Formula & Symmetry & Functional & R2SCAN gap without the coupling [eV] \\
\hline
Rb$_2$LaNpO$_6$ & Fm-3m, No. 225 & ML-DFT-r2SCAN & 1.32 \\
Ra$_2$AuInO$_4$ & P4/mmm, No. 123 & ML-DFT-r2SCAN & 1.85 \\
Sn3O2(TeO3) & Cmc21 & ML-DFT-r2SCAN & 1.48 \\
Ag15SeS4Cl5 & P-1 & ML-DFT-r2SCAN & 0.79 \\
CsRb$_4$Cl$_5$ & Immm, No. 71 & ML-DFT-r2SCAN & 5.54 \\
C24H38Cu4Br6N4O4 & P-1 & ML-DFT-r2SCAN & 1.12 \\
MgSb$_2$Se$_4$ & P2$_1$/m, No. 11 & ML-DFT-r2SCAN & 0.80 \\
Ba$_2$InAlO$_5$ & Cm, No. 8 & ML-DFT-r2SCAN & 2.56 \\
triclinic CeTl$_{2}$Cl$_{6}$ & P1, #1 & ML-DFT-r2SCAN & 1.31 \\
TiZn$_3$H$_{10}$C$_{15}$O$_{10}$ & P2$_1$/m, No. 11 & ML-DFT-r2SCAN & 2.69 \\
TaNbZn$_3$Ga$_2$Fe$_2$As$_6$ & Cc, No. 9 & ML-DFT-r2SCAN & 0.30 \\
Tl2SrI4 & C2/m & ML-DFT-r2SCAN & 3.17 \\
C$_{10}$H$_2$Ag$_4$O$_8$ & P2$_1$/c, No. 14 & ML-DFT-r2SCAN & 2.17 \\
C$_{13}$H$_{15}$NO$_4$S & P2$_1$, No. 4 & ML-DFT-r2SCAN & 4.06 \\
NaBrO2F2 & C2/c, No. 15 & ML-DFT-r2SCAN & 4.11 \\
Rb3BiV2O8 & P-3m1 & ML-DFT-r2SCAN & 3.61 \\
Cs$_2$K$_2$TeO$_5$ & P4$_2$/mnm, No. 136 & ML-DFT-r2SCAN & 2.71 \\
Na$_4$Fe$_4$(C$_2$O$_4$)$_3$F$_6$ & P-1, No. 2 & ML-DFT-r2SCAN & 0.89 \\
Rh$_2$(SO$_4$)$_3$ & R-3, No. 148 & ML-DFT-r2SCAN & 1.95 \\
Cs$_3$Pd$_2$(SO$_4$)$_2$Cl$_3$ & P-1, No. 2 & ML-DFT-r2SCAN & 2.13 \\
C$_{13}$H$_8$Cl$_2$INSe & P-1, No. 2 & ML-DFT-r2SCAN & 2.31 \\
Na3AlB4O9 & P21/m & ML-DFT-r2SCAN & 5.51 \\
RaP & Pbca & ML-DFT-r2SCAN & 0.84 \\
Ge$_{20}$H$_{20}$Br$_4$Cl$_2$N$_4$ & P-1, No. 2 & ML-DFT-r2SCAN & 1.65 \\